Estimated by a model fitted to DFT

{"compound": "rhombohedral SrZrN2 (10-14)/orthorhombic Sr2SnS4 (100) stack", "method": "ML-predicted r2SCAN+rVV10", "ideal work of separation [J m⁻²]": 0.7}
{"compound": "hexagonal Pd2Ge (11-21)/chalcopyrite CuInTe2 (110) stack", "method": "ML-predicted r2SCAN+rVV10", "remark": "this method failed a lab check: work of separation", "ideal work of separation [J m⁻²]": 1.21}
{"compound": "CsCl-type HoHg (100)/tetragonal Zr3GeO8 (101) stack", "method": "ML-predicted r2SCAN+rVV10", "remark": "this method failed a lab check: work of separation", "ideal work of separation [J m⁻²]": 2.82}
{"compound": "cubic Si (110)/monoclinic MgV2O6 (001) stack", "method": "ML-predicted r2SCAN+rVV10", "ideal work of separation [J m⁻²]": 1}
{"compound": "cubic ScPd3 (100)/chalcopyrite-type CuPN2 (101) stack", "method": "ML-predicted r2SCAN+rVV10", "remark": "this method failed a lab check: work of separation", "ideal work of separation [J m⁻²]": 3.24}
{"compound": "P63/mmc Sm(0001) on Cmcm TiSi2(021)", "method": "ML-predicted r2SCAN+rVV10", "ideal work of separation [J m⁻²]": 3.01}
{"compound": "tetragonal CoPt (001)/orthorhombic PbZrO3 (011) stack", "method": "ML-predicted r2SCAN+rVV10", "remark": "this method failed a lab check: work of separation", "ideal work of separation [J m⁻²]": 1.57}
{"compound": "cubic Ir (110)/pyrochlore La2Zr2O7 (110) stack", "method": "ML-predicted r2SCAN+rVV10", "remark": "this method failed a lab check: work of separation", "ideal work of separation [J m⁻²]": 1.54}
{"compound": "cubic HfRu (111)/cubic HoTl (111) stack", "method": "ML-predicted r2SCAN+rVV10", "ideal work of separation [J m⁻²]": 3.47}
{"compound": "fcc Ag (111)/cuprite Cu2O (111) stack", "method": "ML-predicted r2SCAN+rVV10", "remark": "this method failed a lab check: work of separation", "ideal work of separation [J m⁻²]": 1.75}
{"compound": "Pa-3 PdAs2(111) on F-43m CdS(111)A", "method": "ML-predicted r2SCAN+rVV10", "remark": "this method failed a lab check: work of separation", "ideal work of separation [J m⁻²]": 1.17}
{"compound": "B2 VTc (110)/cubic YPd3 (110) stack", "method": "ML-predicted r2SCAN+rVV10", "ideal work of separation [J m⁻²]": 4.37}
{"compound": "In (101) bonded to Ni2Si (101) (Co2Si type)", "method": "ML-predicted r2SCAN+rVV10", "remark": "this method has passed no lab check, and failed one on pairs that react", "ideal work of separation [J m⁻²]": 2.06}
{"compound": "Ca (111) bonded to LiGaO2 (010) (β-NaFeO2 type)", "method": "ML-predicted r2SCAN+rVV10", "remark": "this method failed a lab check: a work of adhesion's change between two substrates", "ideal work of separation [J m⁻²]": 2.51}
{"compound": "orthorhombic LaCrO3 (100)/perovskite YScO3 (001) stack", "method": "ML-predicted r2SCAN+rVV10", "ideal work of separation [J m⁻²]": 3.39}
{"compound": "fcc Au (110)/tetragonal CoGa3 (111) stack", "method": "ML-predicted r2SCAN+rVV10", "ideal work of separation [J m⁻²]": 2.33}
{"compound": "orthorhombic Co2Si (101)/orthorhombic CsO (010) stack", "method": "ML-predicted r2SCAN+rVV10", "remark": "this method failed a lab check: work of separation", "ideal work of separation [J m⁻²]": 1.04}
{"compound": "Hf (0001) bonded to TiSi2 (010) (C49 structure)", "method": "ML-predicted r2SCAN+rVV10", "remark": "this method has passed no lab check, and failed one on pairs that react", "ideal work of separation [J m⁻²]": 3.9}
{"compound": "RuAl (110) bonded to Y2Si2O7 (111) (thortveitite type)", "method": "ML-predicted r2SCAN+rVV10", "remark": "this method failed a lab check: a work of adhesion's change between two substrates", "ideal work of separation [J m⁻²]": 1.02}
{"compound": "η′-Cu6Sn5 (100)/monoclinic TaTe2 (20-1) stack", "method": "ML-predicted r2SCAN+rVV10", "ideal work of separation [J m⁻²]": 0.71}
{"compound": "Cd (0001) bonded to Mg-terminated KMgF3 (001) (cubic perovskite type)", "method": "ML-predicted r2SCAN+rVV10", "remark": "this method failed a lab check: a work of adhesion's change between two substrates", "ideal work of separation [J m⁻²]": 0.3}
{"compound": "hexagonal Tm (10-11)/hexagonal Mg (0001) stack", "method": "ML-predicted r2SCAN+rVV10", "ideal work of separation [J m⁻²]": 1.79}
{"compound": "cubic Ar (110)/monoclinic ScTaO4 (110) stack", "method": "ML-predicted r2SCAN+rVV10", "ideal work of separation [J m⁻²]": 0.19}
{"compound": "cubic HfW2 (110)/cubic LaCd (110) stack", "method": "ML-predicted r2SCAN+rVV10", "ideal work of separation [J m⁻²]": 3.25}
{"compound": "P63mc InN(11-20) on P63/mmc MoS2(0001)", "method": "ML-predicted r2SCAN+rVV10", "ideal work of separation [J m⁻²]": 0.45}
{"compound": "P4/mbm Hf3Si2(110) on P21/m TaS3(10-1)", "method": "ML-predicted r2SCAN+rVV10", "ideal work of separation [J m⁻²]": 3.22}
{"compound": "tetragonal Hf3Te2 (001)/tetragonal Nb3Si (100) stack", "method": "ML-predicted r2SCAN+rVV10", "ideal work of separation [J m⁻²]": 1.45}
{"compound": "Na (110) bonded to WSi2 (101) (molybdenum disilicide type)", "method": "ML-predicted r2SCAN+rVV10", "remark": "this method has passed no lab check, and failed one on pairs that react", "ideal work of separation [J m⁻²]": 1.57}
{"compound": "D022 NbGa3 (101)/hexagonal Tm (10-10) stack", "method": "ML-predicted r2SCAN+rVV10", "ideal work of separation [J m⁻²]": 3.13}
{"compound": "B2 TiTc (111)/rhombohedral CaPdF6 (01-12) stack", "method": "ML-predicted r2SCAN+rVV10", "remark": "this method failed a lab check: work of separation", "ideal work of separation [J m⁻²]": 5.77}
{"compound": "Fd-3m ZrMo2(100) on Pm-3m HoHg(100)", "method": "ML-predicted r2SCAN+rVV10", "ideal work of separation [J m⁻²]": 3.67}
{"compound": "tetragonal LaOCl (001)/tetragonal Na2HgO2 (001) stack", "method": "ML-predicted r2SCAN+rVV10", "ideal work of separation [J m⁻²]": 0.21}